Surrogate-model predictions

estimated r²SCAN+rVV10 gives α-B6O(10-11) deposited on rock-salt KF(100) a work of separation of 0.9 J/m².
estimated r²SCAN+rVV10 predicts that tetragonal CdAs2(100) deposited on hexagonal CdS(10-10) has a work of separation of 0.6 J/m².
estimated r²SCAN+rVV10 gives L12 Ni3Si(111) deposited on cubic TiIr3(111) a work of separation of 4.6 J/m².
estimated r²SCAN+rVV10 predicts that hexagonal Na3As(0001) deposited on cubic BaF2(111) has a work of separation of 0.4 J/m².
estimated r²SCAN+rVV10 gives cubic PtAl(110) deposited on rhombohedral RbLuS2(0001) (remark: this method failed a lab check: work of separation) a work of separation of 0.4 J/m².
estimated r²SCAN+rVV10 predicts that orthorhombic BaMgF4(010) deposited on cubic KZnF3(100) has a work of separation of 0.9 J/m².
estimated r²SCAN+rVV10 gives hexagonal PbI2(0001) deposited on α-Mg3Sb2(10-11) a work of separation of 0.3 J/m².
estimated r²SCAN+rVV10 gives B27-TiB(001) deposited on rhombohedral Ti2O3(0001) a work of separation of 3 J/m².
estimated r²SCAN+rVV10 gives the MnP-type NiSi(111)/Pt(001) interface (remark: this method has passed no lab check, and failed one on pairs that react) a work of separation of 4.4 J/m².
estimated r²SCAN+rVV10 predicts that AlB2-type YbSi2(11-20) deposited on cubic PbS(100) (remark: this method failed a lab check: work of separation) has a work of separation of 0.8 J/m².
estimated r²SCAN+rVV10 predicts that rhombohedral CuAlO2(01-12) deposited on tetragonal CdGeAs2(100) has a work of separation of 0.7 J/m².
estimated r²SCAN+rVV10 predicts that tetragonal Bi2OS2(001) deposited on rhombohedral NaYS2(10-14) has a work of separation of 0.8 J/m².